Estimates, from a fitted model

Columns: ML-estimated fundamental band gap [eV]; ML-estimated shear modulus G [GPa]; ML-estimated melting point T_m [K]; ML-estimated characteristic Debye temperature [K]; ML-estimated formation energy [eV/atom]
Ba3Cd0.04Sn0.96Sb2Se8 = 1.04, 17.8, 1138, 188, -1.18
N0.69B0.31 = 4.70, 54, 823, 718, -0.34
Ca4 O13 Si2 Sr2 Te1 = 4.82, 48.9, 2079, 475, -3.07
HoKMo3O8 = 1.41, 71, 1686, 453, -2.49
RbYSe2 = 3.23, 24.2, 1703, 236, -2.00
Cu3Bi6S10Cl = 0.77, 21.0, 998, 204, -0.41
GdH2N0.9S0.1O5 = 4.90, 21.6, 847, 337, -1.63
Fe1 O8 V2 Y1 = 1.96, 43.9, 1520, 444, -2.61